Machine-learning estimates, not calculations

Calculations on YTaO$_{4}$(010) with a Cu(001) overlayer with estimated r²SCAN+rVV10 (remark: this method failed a lab check: a work of adhesion's change between two substrates) yield a work of separation of 0.87 J/m².
With estimated r²SCAN+rVV10, we obtain for Pnma GeS(100) on P63/mmc MoSe2(0001) a work of separation of 0.36 J/m².